Approximate values from a learned model for real and hypothetical materials (not simulated directly):

With ML-HSE06 + SOC, we obtain for the interface of HgZnSe (Hg fraction 0.0625) with GeSn (Sn fraction 0.0625) grown on Si0.835Ge0.165(001) (remark: this method failed a lab check) a CBO (Ge0.9375Sn0.0625 relative to Hg0.0625Zn0.9375Se) of 0.0 eV.
Calculations on MgZrAg4 (No. 216) with ML-r2SCAN yield a plasma frequency of 3.6 eV.